In place of calculations or measurements, all entries below give a machine-learned model's estimate of what the named method would yield. Some random noise has been added.

In surrogate r2SCAN, the dopant segregation energy (positive if the dopant prefers the semiconductor interior to every interface site) associated with the Sc_i defect at an interface site in the PdTe/Si (111) stack (remark: an idealized interface) is -3.27 eV.
For bismuth on the Ge sublattice at an interface site in the GdSi2/Ge (111) stack (remark: an idealized interface), the segregation energy (final minus initial energy as the dopant leaves the semiconductor interior for the best interface site) at the surrogate r2SCAN level of theory is -1.7 eV.
The entry for Zr5Ge3 (Mn5Si3 type) on SiGe (001) with nitrogen substituting for Si at the interface (remark: an idealized interface) records the surrogate r2SCAN interface segregation energy as -5.0 eV.
For one copper atom in an interstitial position at the interface between Tm and SiGe (001) (remark: an idealized interface), the segregation energy (final minus initial energy as the dopant leaves the semiconductor interior for the best interface site) expected from surrogate r2SCAN is about -2.5 eV.
Method: surrogate r2SCAN; property: segregation energy per atom (most stable interface position minus a position inside the semiconductor); structure: one titanium atom in an interstitial position at the interface of Zr2Cu (relaxed from COD 1524981) on Si (001) (remark: an idealized interface); value: about -1.7 eV.
The surrogate r2SCAN result for the segregation energy (dopant energy at the best interface site minus that inside the semiconductor) of interstitial zinc at the buried interface of Ta2AlC-covered Si (001) (remark: an idealized interface) is -1.7 eV.
Method: surrogate r2SCAN; property: segregation energy per atom (most stable interface position minus a position inside the semiconductor); structure: one boron atom in an interstitial position located at the Si (110)/Os boundary (remark: an idealized interface); value: about -3.6 eV.
Turning to the V/Ge (001) heterointerface hosting platinum at an interstitial site (remark: an idealized interface), the surrogate r2SCAN interfacial segregation energy (energy at the preferred interface site, taking the semiconductor interior as zero) amounts to -2.9 eV.
Method: surrogate r2SCAN; property: interfacial dopant segregation energy; structure: aluminum on the Ge sublattice where a-Tm0.9Zn0.1O1.45 meets Ge (001) (remark: an idealized interface; a learned potential made the glass); value: -4.1 eV.
Applied to the Cr_i defect located at the SiGe (001)/a-Dy2O3 boundary (remark: an idealized interface; a learned potential made the glass), surrogate r2SCAN gives the interfacial dopant segregation energy as -2.5 eV.
At the surrogate r2SCAN level, the dopant segregation energy for tellurium occupying one Si site at the interface between NiGa (CsCl type) and SiGe (001) (remark: an idealized interface) is -2.0 eV.
The surrogate r2SCAN segregation energy for the Se_Si substitutional defect at the buried interface of TaGe2 (CrSi2 type)-covered Si (001) (remark: an idealized interface) is about -1.95 eV.
Turning to Na on Si (110) with the Fe_i defect at the interface (remark: an idealized interface), the surrogate r2SCAN interfacial segregation energy amounts to -2.0 eV.
